A fitted model's guesses (not calculations).

amorphous Ge0.08Si0.22As0.08Te0.62
functional: ML-r2SCAN+D3
remark: a learned potential made the glass
formation energy: 0.0 eV/atom

AuSnTe4 (P2/m), (100) surface
functional: ML-r2SCAN
surface energy: 0.2 J/m²

interface of ZnS1−xSex (x = 0.75) with Zn0.125Cd0.5Mg0.375S, strained to GaAs (110)
functional: ML-HSE06 + SOC
remark: this method failed a lab check
electron barrier from the first layer into the second: -0.2 eV

Re (P63/mmc), dilute Al solute
functional: ML-r2SCAN
heat of solution from its element: -0.2 eV